Surrogate-model predictions for materials that may not exist (not calculations):

Task: estimate the ML-r²SCAN result for AgCuFe2Se4 (I-4).
Answer: net magnetic moment μ 0.000 Bohr magnetons per atom

Task: estimate the ML-r²SCAN result for Hf3Zr3ZnSn2 (P-62m).
Answer: C33 156 GPa

Task: estimate the ML-r²SCAN result for orthorhombic Al5Y6Zn (Pbcm).
Answer: spectral width of the hyperbolic regime 0.000 eV

Q: What does ML-r²SCAN give for Y2Cu2Ag3 (Cmcm)?
A: The 550 nm reflectance is 59.4 %.